Values estimated by a neural network for known or invented materials (not simulated directly).

[ML-r²SCAN+rVV10] amorphous Al59Ag41 oxynitride with 50% N (remark: a learned potential made the glass): Young's modulus of elasticity = 124 GPa
[ML-DFT-r2SCAN] amorphous B12Co68Y20 (remark: a learned potential made the glass; the modulus is about 15% above a fully relaxed glass's): Young's modulus of elasticity = 101 GPa
[ML-r²SCAN+rVV10] amorphous Ge17S38Se45 (remark: a learned potential made the glass): Young's modulus of elasticity = 12 GPa
[ML-r²SCAN+rVV10] amorphous Zn0.61Ti0.39O1.39 (remark: a learned potential made the glass): Young's modulus of elasticity = 102 GPa
[ML-r²SCAN+rVV10] amorphous Ga0.75Ag0.25 (remark: a learned potential made the glass): Young's modulus of elasticity = 60 GPa
[ML-r²SCAN+rVV10] amorphous Si0.63Ta0.25Al0.12OxNy (N/(N+O) = 0.12) (remark: a learned potential made the glass): Young's modulus of elasticity = 84 GPa
[ML-r²SCAN+rVV10] amorphous Si42Hf32Mg26 oxide (remark: a learned potential made the glass): Young's modulus of elasticity = 104 GPa
[ML-r²SCAN+rVV10] amorphous Al0.88Mg0.12O1.44 (remark: a learned potential made the glass): Young's modulus of elasticity = 154 GPa
[ML-r²SCAN+rVV10] amorphous Al0.66Y0.18Ca0.16OxNy (N/(N+O) = 0.48) (remark: a learned potential made the glass): Young's modulus of elasticity = 142 GPa
[ML-DFT-r2SCAN] amorphous Ta20Ti56W24 (remark: a learned potential made the glass; the modulus is about 15% above a fully relaxed glass's): Young's modulus of elasticity = 110 GPa
[ML-r²SCAN+rVV10] amorphous Te0.7La0.3OxNy (N/(N+O) = 0.22) (remark: a learned potential made the glass): Young's modulus of elasticity = 49 GPa
[ML-r²SCAN+rVV10] amorphous Si51Mo33Hf16 oxynitride with 50% N (remark: a learned potential made the glass): Young's modulus of elasticity = 140 GPa
[ML-r²SCAN+rVV10] amorphous Si47Ti38B15 oxide (remark: a learned potential made the glass): Young's modulus of elasticity = 62 GPa
[ML-r²SCAN+rVV10] amorphous Bi0.53Ga0.32Te0.15O1.575 (remark: a learned potential made the glass): Young's modulus of elasticity = 51 GPa
[ML-DFT-r2SCAN] amorphous Si20Ta24Zr56 (remark: a learned potential made the glass; the modulus is about 15% above a fully relaxed glass's): Young's modulus of elasticity = 113 GPa
[ML-r²SCAN+rVV10] amorphous Ge19S26Se17Te38 (remark: a learned potential made the glass): Young's modulus of elasticity = 17 GPa
[ML-r²SCAN+rVV10] amorphous Lu0.91Pb0.09O1.455 (remark: a learned potential made the glass): Young's modulus of elasticity = 106 GPa
[ML-r²SCAN+rVV10] amorphous Hf68Zr15Al10Si7 oxynitride with 80% N (remark: a learned potential made the glass): Young's modulus of elasticity = 171 GPa
[ML-r²SCAN+rVV10] amorphous Ge7Se86Te7 (remark: a learned potential made the glass): Young's modulus of elasticity = 13 GPa
[ML-r²SCAN+rVV10] amorphous Ga0.77B0.18Ge0.05O1.525 (remark: a learned potential made the glass): Young's modulus of elasticity = 101 GPa
[ML-r²SCAN+rVV10] amorphous Zr0.91Ba0.09OxNy (N/(N+O) = 0.4) (remark: a learned potential made the glass): Young's modulus of elasticity = 130 GPa
[ML-r²SCAN+rVV10] amorphous As29Ge22Te49 (remark: a learned potential made the glass): Young's modulus of elasticity = 23 GPa
[ML-r²SCAN+rVV10] amorphous Zr50Si22La18Hf10 oxide (remark: a learned potential made the glass): Young's modulus of elasticity = 109 GPa
[ML-r²SCAN+rVV10] amorphous Si0.64Ca0.28Mg0.08OxNy (N/(N+O) = 0.5) (remark: a learned potential made the glass): Young's modulus of elasticity = 124 GPa